Estimates for ideal, clean interfaces

formula & method & remark & work of separation [J/m²] \\
\hline
film of Bi₂Ru₂O₇(111) on rhombohedral InSe(0001) & ML-predicted r2SCAN+rVV10 & this method failed a lab check: work of separation & 0.42 \\